In place of calculations or measurements, all entries below give a machine-learned model's estimate of what the named method would yield. Some random noise has been added.

The ML-r2SCAN number for the segregation energy (dopant energy at the best interface site minus that inside the semiconductor) of one S atom in place of a host Ge atom at the interface of Y on Ge(111) (remark: an idealized interface) is -4.5 eV.
For LaAlO3 (R-3c) containing Ti at an interstitial site and one S atom in place of a host O atom as nearest neighbours, ML-HSE06 gives the binding energy (drop in energy from two distant neutral defects to one neutral pair) as 0.7 eV.
For the energy of segregation (dopant at the optimal interface site minus dopant in the semiconductor) of substitutional Se on the Si site located at the Si(111)/Y3Ge5 boundary (remark: an idealized interface), ML-r2SCAN yields -1.54 eV.
Based on ML-r2SCAN+rVV10, the interfacial work of separation for a layer of Ta(110) on a substrate of bixbyite-type In2O3(110) with F at a dose of 2.8e14 cm^-2 sandwiched between them (remark: this method failed a lab check: a work of adhesion's change between two substrates) is estimated at about 2.8 J/m².
At the ML-r2SCAN+rVV10 level, the relaxed separation work for the Pd(111)/In2O3(11-20) (corundum structure) stack with F at a dose of 6.5e14 cm^-2 between the layers (remark: this method failed a lab check: a work of adhesion's change between two substrates) is 1.5 J/m².
The ML-r2SCAN prediction for the dopant segregation energy (positive if the dopant prefers the semiconductor interior to every interface site) of the Pt interstitial in the interfacial region of Ni4B3 (relaxed from COD 1510942)/Si(001) (remark: an idealized interface) is -2.65 eV.
What does ML-HSE06 give for the pairing energy (isolated neutral defects minus neutral pair, positive if bound) of a pair of adjacent defects in HfO2 (Pca21) comprising Ni substituting for Hf and the S interstitial? about 3.78 eV.
With exchange and correlation described by ML-HSE06, the pairing energy (isolated neutral defects minus neutral pair, positive if bound) for the Co_Mg substitutional defect immediately neighbouring the V_Mg defect in MgO (Fm-3m) is 4.5 eV.
Here the pairing energy (isolated neutral defects minus neutral pair, positive if bound) for SiGe, ordered as zinc blende (the real alloy is random) with an interstitial Cr atom sitting right next to a single Ga atom replacing Ge is given by ML-HSE06 as 1.5 eV.
Modelling the C_i defect at the Y/Si(111) interface (remark: an idealized interface) with ML-r2SCAN, one finds that the dopant segregation energy (best interface site relative to the semiconductor interior, negative if the interface is preferred) is -3.9 eV.
Within the ML-HSE06 approximation, the defect-defect binding energy for a pair of adjacent defects in SiGe (F-43m) comprising Sb occupying one Ge site and C on the Ge sublattice (remark: all defects neutral) takes the value 0.7 eV.
System: the Nb interstitial at the plane of contact between amorphous Tb2O3 and Si(001) (remark: an idealized interface; a learned potential made the glass); functional: ML-r2SCAN; segregation energy per dopant atom: about -5.3 eV.
This section concerns W(110) on orthorhombic perovskite-type YAlO3(010) with C at 0.88 monolayer coverage where the two meet (remark: not checked against measurements), whose relaxed work of separation (impurity left on the energetically preferred surface) in ML-r2SCAN is 1.5 J/m².
Question: For an extra Na atom between lattice sites trapped at a vacancy left by a missing O atom in wurtzite BeO (remark: all defects neutral), what is the defect-pair binding energy in ML-HSE06? Answer: 3.8 eV.
At the ML-HSE06 level, the binding energy (energy released when two neutral defects form a neutral pair) for zinc-blende AlAs containing the Ti_i defect and one P atom in place of a host As atom as nearest neighbours is 0.77 eV.
With exchange and correlation described by ML-r2SCAN, the relaxed separation energy per unit area for Ag(111) bonded to YB6(111) (calcium hexaboride structure) with C at an areal density of 4.6 nm^-2 in between (remark: not checked against measurements) is 1.1 J/m2.
For reference, the ML-HSE06 neutral-pair binding energy (positive when the pair is more stable than its separate neutral parts) for an extra Mo atom between lattice sites captured by an empty Se lattice site in bulk 2H-WSe2 is about 2.92 eV.
Method: ML-r2SCAN; property: segregation energy (minimum dopant energy over interface sites minus its energy within the semiconductor); structure: a single C atom replacing Ge at the Mo3Ge/Ge(111) interface (remark: an idealized interface); value: about -1.2 eV.
